Approximate values from a learned model (not simulated directly).

| Compound | Symmetry | Functional | Cohesive energy [eV/atom] |
|---|---|---|---|
| BPd7Cu4 | P-1 | ML-r2SCAN | 4.3 |
| EuAmZr2O7 | Imma | ML-r2SCAN | 6.8 |
| Rh<sub>7</sub>SiP<sub>3</sub> | P4/nmm | ML-r2SCAN | 5.6 |
| LaOSe | C2/m | ML-r2SCAN+rVV10 | 6.1 |
| BeCoB | Pnma | ML-r2SCAN | 5.1 |
| Zn<sub>4</sub>Pt<sub>2</sub>Y<sub>3</sub> | C2/m | ML-r2SCAN | 4.0 |
| Hf<sub>3</sub>Si<sub>4</sub>AsMg | Pmmn | ML-r2SCAN | 5.4 |
| Sc2Pt4Ge2AsP | I-4m2 | ML-r2SCAN | 5.3 |
| CuMnC | C2/m | ML-r2SCAN | 4.8 |
| Cr8As3Se | P4mm | ML-r2SCAN+rVV10 | 3.7 |
| AgPd<sub>6</sub>Cu | P4/mmm | ML-r2SCAN | 3.9 |
| Na<sub>4</sub>Fe<sub>11</sub>P<sub>18</sub>Os | P-6m2 | ML-r2SCAN+rVV10 | 4.2 |
| NiCoGe<sub>2</sub> | Pmn2<sub>1</sub> | ML-r2SCAN | 4.5 |
| Bi<sub>4</sub>In<sub>4</sub>LaBa<sub>3</sub> | I23 | ML-r2SCAN+rVV10 | 3.4 |
| Sr3Zn3Ga7Au7 | C2/m | ML-r2SCAN | 3.1 |
| In<sub>3</sub>ScF<sub>6</sub> | I4/m | ML-r2SCAN | 4.4 |